Task: estimate the ML-r2SCAN on a learned potential's paths result for H migration by the interstitial mechanism in C11H13Cl2N3OPt (P-1) (charge: 2, path: the easiest).
Answer: migration energy barrier 0.57 eV

Q: What does ML-r2SCAN give for Fe53Zr17Ni9B21 glass (remark: a learned potential made the glass)?
A: The formation energy relative to the pure elements is -0.07 eV atom⁻¹.

Q: What does ML-r2SCAN+rVV10 with HSE06 band edges give for a vacant chlorine site in Mg2FCl3 (R-3m) (at the chemical potential limit most favorable to the defect) (remark: further charges may be stable)?
A: The formation energy with the Fermi level at midgap is 0.33 eV.

Task: estimate the ML-HSE06+SOC result for an indium nitride/InAlAs (In content 25%) heterostructure, pseudomorphic on InP(110) (remark: this method failed a lab check).
Answer: VBO (InN − In0.25Al0.75As) 0.24 eV

Q: What does ML-r2SCAN give for Ba3Zn8Bi3 (Immm)?
A: The predicted Eg is 0.00 eV.

Q: What does ML-r2SCAN give for amorphous SiO2/HfO2 with an oxide layer of 50% Tm and 50% Y (remark: a learned potential made the glass; this method failed a lab check; the HfO2 is largely crystalline)?
A: The Vth change is -0.318 V.

Task: estimate the ML-r2SCAN+rVV10 result for Pa-3 PtP2(100) on P-4m2 HgCdTe2(001) [zincblende (100)] (remark: this method failed a lab check).
Answer: work of separation (WoS) 0.67 J/m^2

Q: What does ML-r2SCAN give for LuNb7BiAsO23 (Cc)?
A: The elastic shear modulus is 62 GPa.

Task: estimate the ML-r2SCAN result for Pd4AuS (C2/c).
Answer: bare plasma frequency ωpl 3.39 eV

Task: estimate the ML-HSE06+SOC result for an AlAsSb (Sb content 68.75%)/InAlSb (In content 43.75%) heterostructure, pseudomorphic on InP(001) (remark: this method failed a lab check).
Answer: VBO (AlAs0.3125Sb0.6875 − In0.4375Al0.5625Sb) -0.59 eV

Task: estimate the ML-r2SCAN result for a MgSc2S4(11-1) slab (Cm).
Answer: surface energy γ 0.65 J/m^2

Q: What does ML-r2SCAN+rVV10 give for AlGa3N4(010) (Cm) [wurtzite (11-20)] with a Ta3AlC2(0001) (P63/mmc) overlayer (remark: this method failed a lab check)?
A: The work of separation (WoS) is 3.25 J/m^2.